Learned estimates of DFT results for real and hypothetical materials.

ML-r2SCAN run on a-SiB3.348 (remark: a learned potential made the glass) finished: formation energy per atom = 0.15 eV/atom
ML-r2SCAN+rVV10 with HSE06 band edges run on HfZrO4(001) (P-1) [baddeleyite (001)]/Si(100) (Fd-3m) heterojunction, lattice match 2 finished: VBM of the film relative to the substrate = -3.89 eV
ML-r2SCAN+rVV10 run on a-Si20Sc9.4La6.9Al4.5O35.6N23.7 (remark: a learned potential made the glass) finished: modulus of elasticity = 124 GPa
ML-r2SCAN with HSE06's shift run on a-In16.7Si14.8Ba3Hf2.6O62.9 (remark: a learned potential made the glass; this method failed a lab check) finished: predicted optical gap E_opt from Tauc extrapolation = 3.80 eV
ML-r2SCAN+U and HSE06 run on Sr2YCu2FeO7 (Ima2) finished: static k value = 14.2
ML-r2SCAN+rVV10 run on Mg2Si(110) (Fm-3m) deposited on Ba3In2O6(001) (I4/mmm) (remark: this method failed a lab check) finished: interfacial work of separation = 1.17 J/m2
ML-r2SCAN+rVV10 run on rhombohedral CdSnBiSb (R3m, rhombohedral), (0001) surface plane finished: E_surf = 0.39 J/m2
an ML model of the study of adsorption in HSE06+D4 (starting from r2SCAN's structures) run on monoclinic Nb3MoSe8 (Pm, monoclinic), (21-3) surface plane finished: energy of adsorption of CO from the D4-corrected HSE06 hybrid functional = -1.25 eV
ML-r2SCAN+rVV10 with HSE06 band edges run on 1L-PbI2 supported on Ag(100) (remark: this method failed a lab check) finished: Schottky barrier height for electrons = -0.25 eV
ML-r2SCAN+rVV10 run on tetragonal Ag2CdSnTe4 (I-4, tetragonal), Cd/Sn site exchange, charge: 0 finished: defect formation energy E_form of a closely spaced antisite pair = 0.70 eV
ML-r2SCAN+rVV10 with HSE06 band edges run on Bi(0001) on ZnF2(110) (rutile structure) finished: Schottky barrier height for electrons = 0.74 eV
ML-r2SCAN run on rhombohedral La2AuZn16 (R3m, rhombohedral), (10-14) surface plane finished: WF = 3.79 eV
ML-PBEsol run on tetragonal Y7Ir (P4/mmm, tetragonal) finished: resistivity ρ at 300 K = 112 μΩ cm
ML-r2SCAN run on orthorhombic Rb2WO3(TeO3) (Pnma, orthorhombic), (001) surface plane finished: E_vac − E_VBM = 5.74 eV
an ML model of the study of adsorption in HSE06 (starting from r2SCAN+rVV10's structures) run on trigonal HoNb10NiAs14 (P-3m1, trigonal), (0001) surface plane finished: DFT-HSE06 adsorption energy of atomic sulfur = -0.59 eV
ML-r2SCAN run on monoclinic NaYBr4 (P2/c, monoclinic), (010) surface plane finished: E_surf = 0.12 J/m2
ML-G0W0 with spin-orbit coupling run on Ba3CaPa2O9 (P-3m1) finished: predicted band gap = 5.80 eV
ML-r2SCAN run on a-YSi (atomic ratio Y:Si = 32:68, 2.537 g/cc) (remark: a learned potential made the glass) finished: DC dielectric constant = 18.3
ML-r2SCAN run on Zr solute in Pt at 700 K finished: grain boundary segregation free energy = -0.16 eV
ML-r2SCAN+rVV10 run on monoclinic Mg3S2Se (Cc, monoclinic) finished: Tr(κL)/3 of the isotopically pure material at room temperature (BTE, r2SCAN functional) = 13.6 W/m·K
ML-r2SCAN+rVV10 run on a-GeAsTeSe (atomic ratio Ge:As:Te:Se = 23:20:31:26) (remark: a learned potential made the glass) finished: mass per unit volume = 4.88 g cm⁻³
ML-r2SCAN run on rhombohedral RaAl2O(BO3)2 (R32, rhombohedral) finished: compression modulus = 87 GPa
ML-r2SCAN run on VP4 on SiGe(110) finished: interfacial energy = 1.07 J/m2
ML-r2SCAN run on amorphous SiO2/HfO2 with an oxide layer of 75% Ge and 25% V (remark: a learned potential made the glass; this method failed a lab check; the HfO2 is largely crystalline) finished: ΔVth = -0.131 V